At the ML-r2SCAN+rVV10 level, P-3m1 HfTe2(0001) on P63/mmc BN(0001) (remark: this method failed a lab check) shows a separation work of 0.30 J m⁻². At the ML-r2SCAN+rVV10 level, the YSi2(10-10) (P6/mmm)/PtSn(10-10) (P63/mmc) interface (remark: this method failed a lab check) shows a separation work of 1.72 J m⁻². At the ML-r2SCAN+rVV10 level, the Pd7Se4(010) (P21212)/LuNiSb(100) (F-43m) interface (remark: this method failed a lab check) shows a separation work of 2.49 J m⁻². According to ML-r2SCAN+rVV10, the Cu2SiS3(010) (Cc)/Ge2As2Te5(0001) (P-3m1) interface (remark: this method failed a lab check) has a separation work of 0.27 J m⁻². According to ML-r2SCAN+rVV10, Fm-3m Pt(111) on I4/mmm Ba2SnO4(001) (remark: this method failed a lab check) has a separation work of 1.08 J m⁻². According to ML-r2SCAN+rVV10, the TaN(10-10) (P-62m)/YOF(0001) (R-3m) interface (remark: this method failed a lab check) has a separation work of 1.27 J m⁻². At the ML-r2SCAN+rVV10 level, the TaSi2(10-10) (P6422)/Pt3Si(11-1) (C2/m) interface (remark: this method failed a lab check) shows a separation work of 4.01 J m⁻². At the ML-r2SCAN+rVV10 level, Pm-3m ThTe(100) on I4/mcm CuAl2(101), fit 2 (remark: this method failed a lab check) shows a separation work of 3.02 J m⁻².